Machine-learning estimates, not calculations

Within estimated HSE06, the 1NN complex of the Ti-on-C substitution with S occupying one C site in diamond (C) (remark: shallow levels aren't counted) is found to have a transition level below conduction band (0/-1) of 0.96 eV.
The S_N substitutional defect directly beside Sc at a site normally held by B in h-BN [P63/mmc] was studied in surrogate HSE06 (remark: shallow levels aren't counted), where its ε(0/-1) measured down from the conduction band edge equals 0.81 eV.
Within ML-predicted HSE06, Al substituting for Zr paired with a N atom at an interstitial site in monoclinic ZrO2 [P21/c] (remark: shallow levels aren't counted) is found to have a depth of the 0/-2 level below the CBM of 2.19 eV.
Within ML-HSE06, Ca at a site normally held by Si with one Te atom in place of a host O atom as its nearest neighbour in alpha-quartz SiO2 (remark: shallow levels aren't counted) is found to have a E_C − ε(+3/+2) of 6.63 eV.